Estimates for ideal, clean interfaces

[surrogate r2SCAN+rVV10] orthorhombic BaAg₂ (011) on top of α-BaCu₂S₂ (001) (remark: this method failed a lab check: work of separation): ideal work of separation = 1.51 J/m²
[surrogate r2SCAN+rVV10] Fm-3m Ag(110) on Fd-3m Fe3O4(110): ideal work of separation = 1.29 J/m²
[surrogate r2SCAN+rVV10] palladium (111) coating on Re-ended rhenium diboride-type rhenium diboride (0001) (remark: this method has passed no lab check, and failed one on pairs that react): ideal work of separation = 4.95 J/m²
[surrogate r2SCAN+rVV10] cubic silicon (111) on top of orthorhombic K₂PtS₂ (011): ideal work of separation = 0.82 J/m²
[surrogate r2SCAN+rVV10] fcc thorium (100) on top of orthorhombic Rb₂Se₃ (010) (remark: this method failed a lab check: work of separation): ideal work of separation = 2.13 J/m²
[surrogate r2SCAN+rVV10] hexagonal hafnium (0001) on top of antifluorite diiridium phosphide (110): ideal work of separation = 5.46 J/m²
[surrogate r2SCAN+rVV10] molybdenum (110) coating on rhombohedral oxyfluoride-type yttrium oxyfluoride (0001) (remark: this method failed a lab check: a work of adhesion's change between two substrates): ideal work of separation = 0.6 J/m²
[surrogate r2SCAN+rVV10] hexagonal niobium diboride (10-11) on top of orthorhombic thallium iodide (001) (remark: this method failed a lab check: work of separation): ideal work of separation = 0.6 J/m²
[surrogate r2SCAN+rVV10] bcc tungsten (110) on top of orthorhombic SrNbO₃ (100): ideal work of separation = 2.74 J/m²
[surrogate r2SCAN+rVV10] MAX-phase Ti₂GaN (0001) on top of tetragonal Zr₃GeO₈ (101) (remark: this method failed a lab check: work of separation): ideal work of separation = 3.35 J/m²
[surrogate r2SCAN+rVV10] fcc gold (100) on top of orthorhombic SrCaSi (001) (remark: this method failed a lab check: work of separation): ideal work of separation = 2.3 J/m²
[surrogate r2SCAN+rVV10] cubic scandium trialuminide (111) on top of hexagonal tungsten carbide (10-11): ideal work of separation = 3.65 J/m²